# Properties predicted by machine learning for real and hypothetical materials (not simulated directly)

ML-r²SCAN gives Fe2InZn2MgBa6 in R3m a compression modulus of 16.6 GPa. ML-r²SCAN predicts that PtNi2Cu2Y10 in I4/m has a compression modulus of 59 GPa.